Estimates, from a fitted model

Columns: ML-estimated formation enthalpy [eV atom⁻¹]; ML-estimated atomic volume [Å³]
CsB15 | -0.10 9.14
O0.7Sb0.3 | -1.49 11.59
MgZn2-type ErOs2 | -0.31 17.54
Ag2Ge | 0.06 17.35
CsK6Ta2F17 | -3.34 16.74
FeH2 | 0.00 6.18
Sr3As2O8 | -2.62 13.89
Tb6V2Zn3Se2O21 | -2.77 13.03